Provenance: each value below was estimated by a machine-learned model emulating the named method, and none was calculated or measured. Some random noise has been added.

Within estimated r2SCAN, the dopant segregation energy for the Fe_i defect at the buried interface of Zn-covered Si(001) (remark: an idealized interface) comes to -1.2 eV.
Question: For an interstitial Ni atom at the interface of Pb on Si(110) (remark: an idealized interface), what is the segregation energy per dopant atom in estimated r2SCAN? Answer: about -0.8 eV.
Estimated r2SCAN segregation energy per atom (most stable interface position minus a position inside the semiconductor) for Pd at an interstitial site at the plane of contact between a-Mg0.8Al0.2O1.1 and Si(001) (remark: an idealized interface; a learned potential made the glass): -0.05 eV.
Method: estimated r2SCAN; property: interfacial dopant segregation energy; structure: one Zn atom in place of a host Si atom located at the SiGe(110)/LaSi2 boundary (remark: an idealized interface); value: about -1.2 eV.
The estimated r2SCAN value of the segregation energy (final minus initial energy as the dopant leaves the semiconductor interior for the best interface site) for the Ni interstitial at an interface site in the a-CaO/Si(001) stack (remark: an idealized interface; a learned potential made the glass) is -0.8 eV.
For the solute segregation energy (energy with the dopant at its preferred interface site less that with it in the semiconductor) of an extra Cr atom between lattice sites at the interface of La4Rh3 on Si(111) (remark: an idealized interface), estimated r2SCAN yields -1.93 eV.
Evaluating the segregation energy (final minus initial energy as the dopant leaves the semiconductor interior for the best interface site) for C at an interstitial site at an interface site in the TaN/Ge(111) stack (remark: an idealized interface) with estimated r2SCAN gives about -2.4 eV.
Modelling one B atom in an interstitial position at the junction of Li (bcc) and Si(111) (remark: an idealized interface) with estimated r2SCAN, one finds that the segregation energy (negative when the best interface site is more stable than a site inside the semiconductor) is about -3.72 eV.
The short answer is that the estimated r2SCAN segregation energy per dopant atom for one Sb atom in place of a host Si atom placed at the a-Ga0.9Al0.1O1.5-on-Si(001) interface (remark: an idealized interface; a learned potential made the glass) is about -0.8 eV.
Evaluating the best-site segregation energy (interface minus semiconductor interior) for the Zn_i defect placed at the Zr3Si2 (U3Si2 type)-on-Ge(110) interface (remark: an idealized interface) with estimated r2SCAN gives about -1.84 eV.
Estimated r2SCAN dopant segregation energy (positive if the dopant prefers the semiconductor interior to every interface site) for N on a host lattice site at the buried interface of Ti3Sb-covered SiGe(001) (remark: an idealized interface): -3.9 eV.
If estimated r2SCAN is used for Li at an interstitial site sitting between the Gd3Si5 film and the Si(110) surface (remark: an idealized interface), the resulting interfacial segregation energy is -1.29 eV.
System: Au2Ga on Si(110) with an extra Ru atom between lattice sites at the interface (remark: an idealized interface); functional: estimated r2SCAN; interface segregation energy: about -1.0 eV.
The entry for a substitutional In atom at the Si(001) face beneath a layer of LaSn3 (remark: an idealized interface) records the estimated r2SCAN minimum segregation energy (interface minus semiconductor interior, at the most favourable site) as -1.7 eV.
Method: estimated r2SCAN; property: segregation energy (best interface site versus semiconductor bulk, negative values favour pile-up); structure: the W interstitial at the interface between ZrVSi and Si(001) (remark: an idealized interface); value: -2.62 eV.
